Surrogate-model predictions

compound & theory & remark & result \\
\hline
SiC2N4(100) deposited on Hg3S2Cl2(100) & surrogate r2SCAN+rVV10 & - & work of separation per unit area 0.38 J/m^2 \\
Al-terminated Ti2AlC(0001) (211 MAX structure) covered by CuAu(101) & surrogate r2SCAN+rVV10 & this method has passed no lab check, and failed one on pairs that react & interface separation energy 2.84 J/m^2 \\